# Estimates from a network trained on simulations for known or invented materials

Compound & Space group & Method & B$_0$ [GPa] \\
\hline
Pt$_4$MoCoLa & C2, monoclinic & ML-r²SCAN & 178 \\